Calculated results with some random noise added

With approximate r²SCAN, we obtain for germanium hopping between interstitial positions in monoclinic ZrO2 (space group P21/c, #14) (4+ charge state) a migration energy in the (1 0 0) plane of 2.45 eV.